Surrogate-model predictions:

We ran ML-r²SCAN+rVV10 with HSE06 band edges on Pbca PdSe2(001) on a P2_12_12_1 Ag2SiO3(010) substrate, lattice match 2 and found that its VBO (PdSe2 relative to Ag2SiO3) is 0.89 eV. When P3_221 SiO2(10-10) on a P-1 HfZrO4(101) [baddeleyite (-101)] substrate is calculated with ML-r²SCAN+rVV10 with HSE06 band edges, the VBO (SiO2 relative to HfZrO4) is -0.90 eV. We ran ML-r²SCAN+rVV10 with HSE06 band edges on Pnma YAlO3(001) on a P-3m1 ThCu2P2(0001) substrate and found that its VBO (YAlO3 relative to ThCu2P2) is -3.23 eV. We ran ML-r²SCAN+rVV10 with HSE06 band edges on Fm-3m PbS(100) on an I-42d ZnSnSb2(100) substrate and found that its VBO (PbS relative to ZnSnSb2) is -0.35 eV. When R-3m CdCl2(0001) on a P-3m1 CaMg2Bi2(0001) substrate is calculated with ML-r²SCAN+rVV10 with HSE06 band edges, the VBO (CdCl2 relative to CaMg2Bi2) is -5.29 eV. When R-3m RbHoO2(0001) on an I4_1/a CaWO4(101) substrate is calculated with ML-r²SCAN+rVV10 with HSE06 band edges (remark: 4f levels left out), the VBO (RbHoO2 relative to CaWO4) is 3.15 eV. When F-43m GaP(111)B on P63/mmc WSe2(0001) is calculated with ML-r²SCAN+rVV10 with HSE06 band edges, the VBO (GaP relative to WSe2) is 0.51 eV. We ran ML-r²SCAN+rVV10 with HSE06 band edges on R-3c Cr2O3(01-12) on a R-3m Bi2Te3(0001) substrate and found that its VBO (Cr2O3 relative to Bi2Te3) is -1.27 eV. When Fm-3m Rb2S(110) on a Pm-3m BaSnO3(100) substrate is calculated with ML-r²SCAN+rVV10 with HSE06 band edges, the VBO (Rb2S relative to BaSnO3) is 1.50 eV. When P6_3/mmc CuScO2(11-20) on an I-4 ZnIn2Se4(001) substrate, lattice match 2 is calculated with ML-r²SCAN+rVV10 with HSE06 band edges, the VBO (CuScO2 relative to ZnIn2Se4) is -0.27 eV. We ran ML-r²SCAN+rVV10 with HSE06 band edges on I4_1/a SrMoO4(101) on a P6_3/mmc InGaO3(10-10) substrate and found that its VBO (SrMoO4 relative to InGaO3) is -0.78 eV. We ran ML-r²SCAN+rVV10 with HSE06 band edges on P42/mnm TiO2(110) on Cmc21 Rb2S3(100) and found that its VBO (TiO2 relative to Rb2S3) is -2.19 eV. When Pm-3m CsPbBr3(110) on a P-1 CaGe2O5(010) substrate is calculated with ML-r²SCAN+rVV10 with HSE06 band edges, the VBO (CsPbBr3 relative to CaGe2O5) is 3.26 eV. We ran ML-r²SCAN+rVV10 with HSE06 band edges on P212121 GeF2(100) on Fm-3m BaO(100), fit 2 and found that its VBO (GeF2 relative to BaO) is -0.84 eV. We ran ML-r²SCAN+rVV10 with HSE06 band edges on P21/m HfS3(001) on Cmcm Ta3N5(001) and found that its VBO (HfS3 relative to Ta3N5) is -1.50 eV. When P-3m1 TiS2(0001) on a Pna2_1 CdP2(010) substrate is calculated with ML-r²SCAN+rVV10 with HSE06 band edges, the VBO (TiS2 relative to CdP2) is 0.16 eV. When Pnma Ca2Si(100) on a Fm-3m LiI(100) substrate is calculated with ML-r²SCAN+rVV10 with HSE06 band edges, the VBO (Ca2Si relative to LiI) is 3.27 eV. When Fm-3m Rb2Se(110) on a Pm-3m CsCl(100) substrate is calculated with ML-r²SCAN+rVV10 with HSE06 band edges, the VBO (Rb2Se relative to CsCl) is 3.04 eV. When I-42d CdGeAs2(110) on a Cm ScAl3N4(010) [wurtzite (11-20)] substrate is calculated with ML-r²SCAN+rVV10 with HSE06 band edges, the VBO (CdGeAs2 relative to ScAl3N4) is 2.04 eV. When I-42d ZnGeP2(110) on a F-43m TiNiSn(110) substrate is calculated with ML-r²SCAN+rVV10 with HSE06 band edges, the VBO (ZnGeP2 relative to TiNiSn) is -0.22 eV. We ran ML-r²SCAN+rVV10 with HSE06 band edges on Cc Cu2SiSe3(010) on Pm-3m Ca3SnO(110) and found that its VBO (Cu2SiSe3 relative to Ca3SnO) is -1.26 eV. We ran ML-r²SCAN+rVV10 with HSE06 band edges on F-43m AlSb(110) on a F-43m ZnSe(110) substrate and found that its VBO (AlSb relative to ZnSe) is 1.21 eV. When P63/mmc WS2(0001) on Cmc21 HfGeTe4(010) is calculated with ML-r²SCAN+rVV10 with HSE06 band edges, the VBO (WS2 relative to HfGeTe4) is -0.66 eV. When Fm-3m PbS(100) on a R-3m Ca2PI(10-14) substrate is calculated with ML-r²SCAN+rVV10 with HSE06 band edges, the VBO (PbS relative to Ca2PI) is 0.40 eV.